crystalline Rh3Ti on amorphous ZrO2 / ML-DFT-r2SCAN (remark: a learned potential made the glass; this method failed a lab check) / effective work function (EWF) 4.4 eV
crystalline Hf3ScN4 on amorphous ZrO2 with 4.5 O/nm² between them / ML-DFT-r2SCAN (remark: a learned potential made the glass; this method failed a lab check) / effective work function (EWF) 3.8 eV
a-ZrO2 with a largely disordered ScTc overlayer, interfacial oxygen 2 nm⁻² / ML-DFT-r2SCAN (remark: a learned potential made the glass; this method failed a lab check) / effective work function (EWF) 3.5 eV
Mg3Ir on amorphous ZrO2 / ML-DFT-r2SCAN (remark: a learned potential made the glass; this method failed a lab check) / effective work function (EWF) 3.5 eV
Al3Sc on amorphous HfO2 / ML-DFT-r2SCAN (remark: a learned potential made the glass; this method failed a lab check) / effective work function (EWF) 3.5 eV
a-ZrO2 with a Fe3Ti overlayer, interfacial oxygen 2 nm⁻² / ML-DFT-r2SCAN (remark: a learned potential made the glass; this method failed a lab check) / effective work function (EWF) 4.0 eV
largely disordered PtTl on amorphous Al2O3 with 7 O/nm² between them / ML-DFT-r2SCAN (remark: a learned potential made the glass; this method failed a lab check) / effective work function (EWF) 5.6 eV
a-Al2O3 with a Tc3Cu overlayer / ML-DFT-r2SCAN (remark: a learned potential made the glass; this method failed a lab check) / effective work function (EWF) 4.2 eV
AlV on amorphous SiO2 / ML-DFT-r2SCAN (remark: a learned potential made the glass; this method failed a lab check) / effective work function (EWF) 4.0 eV
a-ZrO2 with a crystalline CuNb overlayer, interfacial oxygen 4.5 nm⁻² / ML-DFT-r2SCAN (remark: a learned potential made the glass; this method failed a lab check) / effective work function (EWF) 4.0 eV
a-SiO2 with a crystalline TaZr overlayer / ML-DFT-r2SCAN (remark: a learned potential made the glass; this method failed a lab check) / effective work function (EWF) 3.7 eV
a-ZrO2 with a crystalline Ta3MoN4 overlayer, interfacial oxygen 2 nm⁻² / ML-DFT-r2SCAN (remark: a learned potential made the glass; this method failed a lab check) / effective work function (EWF) 4.2 eV